ML estimates for possibly hypothetical materials.

- Y3PtGa3Ge2 (P-62m, #189): ML-DFT (r2SCAN) real relative permittivity (n² − k²) at 633 nm 8.9
- MgNiAu6 (P4/mmm, #123): ML-DFT (r2SCAN) 33 component of the elastic stiffness tensor in Voigt notation 164 GPa
- NbAs(001) (I41md) on an Y5Ge3(10-10) (P63/mcm) substrate: ML-r²SCAN+rVV10 d_min (film–substrate) 2.64 Å
- rhombohedral perovskite LaCoO3: ML-DFT (r2SCAN) stabilisation energy of the electron polaron 78 meV